{"formula": "amorphous In–Te–Se (15 at.% In, 75 at.% Te and 10 at.% Se)", "xc": "ML-r2SCAN+rVV10", "remark": "a learned potential made the glass", "density [g/cm³]": 5.71}
{"formula": "Ir4SmGe6", "sg": "I-42m, No. 121", "xc": "ML-r2SCAN meta-GGA", "plasma frequency [eV]": 2.89}
{"formula": "Se2SrIn2", "sg": "P4/mbm, No. 127", "xc": "ML-r2SCAN meta-GGA", "predicted band gap [eV]": 0.06}
{"formula": "amorphous Ti0.6Hf0.4O1.45N0.36/GaN stack", "xc": "ML-r2SCAN with hybrid band edges", "remark": "a learned potential made the glass; this method failed a lab check", "electron barrier [eV]": 0.46}
{"formula": "AuCAs", "sg": "P-3, No. 147", "xc": "ML-r2SCAN+rVV10", "bulk modulus [GPa]": 62}
{"formula": "NbMo3Ni2C2", "sg": "P1", "xc": "ML-r2SCAN meta-GGA", "plasma frequency [eV]": 2.39}
{"formula": "Ag3PdCa4", "sg": "Pmm2, No. 25", "xc": "ML-r2SCAN meta-GGA", "bulk modulus [GPa]": 41.9}
{"formula": "ZnSrP14", "sg": "P4_3, No. 78", "xc": "ML-r2SCAN meta-GGA", "electron effective mass [electron masses]": 1.16}
{"formula": "VLiRb2Cl6", "sg": "C2/m, No. 12", "xc": "ML-r2SCAN+U+rVV10", "electron effective mass [electron masses]": 12.2}
{"formula": "NdNa3Te3", "sg": "Pna2_1, No. 33", "xc": "ML-r2SCAN+rVV10", "shear modulus [GPa]": 13.3}
{"formula": "Au7Pt4IrAg6", "sg": "C2/m, No. 12", "xc": "ML-r2SCAN meta-GGA", "shear modulus [GPa]": 38.5}
{"formula": "C8H10Se2O4Pb2", "sg": "P2_1/c, No. 14", "xc": "ML-r2SCAN+rVV10", "hole mass [m_e]": 1.55}
{"formula": "Na2Si2BP15", "sg": "P2", "case": "temperature: 300", "xc": "ML-r2SCAN meta-GGA", "mean lattice thermal conductivity with one isotope of each element at 300 K by the Boltzmann equation in r2SCAN [W/(m K)]": 0.94}
{"formula": "amorphous Si41Na39P16Ba4 oxide", "xc": "ML-r2SCAN meta-GGA", "remark": "a learned potential made the glass", "static dielectric constant": 5.86}
{"formula": "AlHf2Ge3", "sg": "P-62m, No. 189", "case": "(11-21)-oriented surface", "xc": "ML-RPBE", "adsorption energy of N by RPBE [eV]": -1.08}
{"formula": "Hg3FeGeS5", "sg": "P6_3mc, No. 186", "xc": "ML-r2SCAN meta-GGA", "hole mass [m_e]": 1.94}
{"formula": "β-In0.25Ga1.75O3/β-Al1.25Ga0.75O3 on β-Ga2O3(−201)", "xc": "an ML model of a dielectric-dependent hybrid + spin-orbit coupling", "remark": "this method failed a lab check", "hole barrier from the first layer into the second [eV]": 0.41}
{"formula": "Si0.625Ge0.34375Sn0.03125/Si0.5Ge0.46875Sn0.03125 heterojunction (substrate: Ge(110))", "xc": "ML-HSE06 + spin-orbit coupling", "remark": "this method failed a lab check", "electron barrier from the first layer into the second [eV]": 0.07}
{"formula": "amorphous Ge0.6Hf0.4O1.22N0.52 on Ge", "xc": "ML-r2SCAN with hybrid band edges", "remark": "a learned potential made the glass; this method failed a lab check", "electron barrier [eV]": 1.68}
{"formula": "Rb4LiTa5O15", "sg": "Pm", "case": "(100) surface", "xc": "ML-r2SCAN meta-GGA", "surface energy [J/m²]": 0.76}
{"formula": "IrSi5Cu3", "sg": "P1, No. 1", "xc": "ML-r2SCAN meta-GGA", "formation energy [eV per atom]": -0.13}
{"formula": "AlIn3As4", "sg": "P-43m, No. 215", "case": "antisite As on the Al sublattice", "xc": "ML-DD-RSH-CAM", "remark": "further charges may be stable", "transition level above valence band (0/-1) [eV]": 1.56}
{"formula": "PtBi2 on a Si(110) substrate, with interfacial B", "xc": "ML-r2SCAN with HSE06 band edges", "remark": "this method failed a lab check", "electron barrier [eV]": 0.78}
{"formula": "NF3·3HF", "sg": "P1, No. 1", "xc": "ML-r2SCAN+rVV10", "shear modulus [GPa]": 4.86}